C15H13LiN2OCu2 (#2); ML-r2SCAN+rVV10 shifted to the HSE06 gap; efficiency of an ideal solar cell 0.5 μm thick by direct absorption 6.8 %
LaB2O4I (#146); ML-r2SCAN; vibrational free energy (50 K) 95.3 meV/atom
P63/mmc Tl(0001) on Fm-3m LiBr(100); ML-r2SCAN+rVV10 with HSE06 band edges (remark: this method failed a lab check); hole barrier 3.64 eV
Rb2TiTe2Se (#2); ML-r2SCAN+rVV10 shifted to the HSE06 gap; refractive index at long wavelengths 2.34
ScV6GaO18 (P21/m); ML-r2SCAN; ionic permittivity 11.4
Cu3MnTe4 (#215); ML-r2SCAN; cohesive energy 3.15 eV/atom
Sr3TiFe4Cl4O10 (#2); ML-r2SCAN+U; highest phonon frequency 816 cm-1
NiS(11-20)/Bi2Ru2O7(100) stack, fit 2; ML-r2SCAN+rVV10; contact potential 1.44 eV